All values below are estimates from a machine-learned model of what the named method would give, not calculations or measurements. Some random noise has been added.

The ML-predicted HSE number for the binding energy (positive if they attract) (between neutral defects) of a vacancy of B next to Pd on B's site in BN (F-43m) is 3.4 eV.
At the ML-predicted HSE level, the interstitial trapping energy for the complex formed when one Fe atom in an interstitial position joins a complex of one vacancy and two B on adjoining lattice sites in diamond-cubic Ge (Fd-3m) (remark: all defects neutral) is 4.1 eV.
The entry for a complex of interstitial Au and Fe substituting for Hf in m-hafnia records the ML-predicted HSE binding energy Eb (energy cost of separating the pair) for neutral defects as 2.2 eV.
Next is the interface between Sb(0001) and KCl(001) containing 5.1 atoms of Al per square nanometre (remark: this method failed a lab check: a work of adhesion's change between two substrates), where ML-predicted r²SCAN+rVV10 puts the impurity-modified work of separation at 0.24 J m-2.
